Q: What does ML-HSE06 give for the CsLaO$_{4}$Si(100) surface [P2$_{1}$/c] (from the bulk band edges)?
A: The IP is 4.99 eV.

Task: estimate the ML-r²SCAN+rVV10 result for the selenium dioxide(100) surface [I$\bar{4}$] (from the bulk band edges).
Answer: IP 7.93 eV